Output of a DFT surrogate:

Task: estimate the ML-r2SCAN+rVV10 with HSE06 band edges result for TaN(10-11) (P-6m2) on top of ZnSb₂O₆(100), fit 2 (remark: this method failed a lab check).
Answer: electron barrier -0.6 eV

Q: What does ML-r²SCAN give for GaNi₂Y (space group Pmma)?
A: The predicted band gap is 0.0 eV.